SrTiO3/Ca0.5Pb0.5Zr0.5Sn0.5O3 on PbSnO3(001) by an ML model of a dielectric-dependent hybrid + spin-orbit coupling (remark: this method failed a lab check) → valence band offset (first layer relative to the second layer) -0.44 eV
β-Al0.25In0.25Ga1.5O3/β-AlIn0.25Ga0.75O3 on β-Al1.5In0.5O3(001) by an ML model of a dielectric-dependent hybrid + spin-orbit coupling (remark: this method failed a lab check) → valence band offset (first layer relative to the second layer) 0.16 eV
β-Ga1.5In0.5O3/β-Ga1.25Al0.75O3 on β-AlGaO3(010) by an ML model of a dielectric-dependent hybrid + spin-orbit coupling (remark: this method failed a lab check) → valence band offset (first layer relative to the second layer) 0.10 eV
PbTi0.25Sn0.75O3/PbHf0.5Zr0.5O3 on Ba0.5Pb0.5HfO3(001) by an ML model of a dielectric-dependent hybrid + spin-orbit coupling (remark: this method failed a lab check) → valence band offset (first layer relative to the second layer) -0.20 eV
BiSc0.25Al0.75O3/AgTaO3 on K0.5Na0.5TaO3(001) by an ML model of a dielectric-dependent hybrid + spin-orbit coupling (remark: this method failed a lab check) → valence band offset (first layer relative to the second layer) 0.04 eV
β-Al0.25In0.5Ga1.25O3/β-Al2O3 on β-In0.5Ga1.5O3(010) by an ML model of a dielectric-dependent hybrid + spin-orbit coupling (remark: this method failed a lab check) → valence band offset (first layer relative to the second layer) 0.23 eV
SrGeO3/LaY0.25Al0.75O3 on LaAl0.5Ga0.5O3(001) by an ML model of a dielectric-dependent hybrid + spin-orbit coupling (remark: this method failed a lab check) → valence band offset (first layer relative to the second layer) -0.13 eV
NaTaO3/BiSc0.75Ga0.25O3 on SrTiO3(001) by an ML model of a dielectric-dependent hybrid + spin-orbit coupling (remark: this method failed a lab check) → valence band offset (first layer relative to the second layer) -1.22 eV
AgNbO3/BiSc0.75Al0.25O3 on PbTiO3(001) by an ML model of a dielectric-dependent hybrid + spin-orbit coupling (remark: this method failed a lab check) → valence band offset (first layer relative to the second layer) -0.05 eV
K0.5Ag0.5Nb0.5Sb0.5O3/KNbO3 on KTaO3(001) by an ML model of a dielectric-dependent hybrid + spin-orbit coupling (remark: this method failed a lab check) → valence band offset (first layer relative to the second layer) -0.07 eV
SrTiO3/Y0.5La0.5AlO3 on LaScO3(001) by an ML model of a dielectric-dependent hybrid + spin-orbit coupling (remark: this method failed a lab check) → valence band offset (first layer relative to the second layer) 0.49 eV
β-Al0.25In0.25Ga1.5O3/β-Al0.5Ga1.5O3 on β-Al0.25In0.5Ga1.25O3(001) by an ML model of a dielectric-dependent hybrid + spin-orbit coupling (remark: this method failed a lab check) → valence band offset (first layer relative to the second layer) -0.04 eV
BaSn0.25Ti0.75O3/CaZr0.5Ti0.5O3 on PrScO3(001) by an ML model of a dielectric-dependent hybrid + spin-orbit coupling (remark: this method failed a lab check) → valence band offset (first layer relative to the second layer) 0.23 eV
β-Ga1.25Al0.75O3/β-In0.25Al0.75GaO3 on β-Ga2O3(010) by an ML model of a dielectric-dependent hybrid + spin-orbit coupling (remark: this method failed a lab check) → valence band offset (first layer relative to the second layer) 0.00 eV
LaSc0.25Al0.75O3/PbTiO3 on SrTiO3(001) by an ML model of a dielectric-dependent hybrid + spin-orbit coupling (remark: this method failed a lab check) → valence band offset (first layer relative to the second layer) -1.20 eV
YInO3/NaSbO3 on CaTiO3(001) by an ML model of a dielectric-dependent hybrid + spin-orbit coupling (remark: this method failed a lab check) → valence band offset (first layer relative to the second layer) 1.29 eV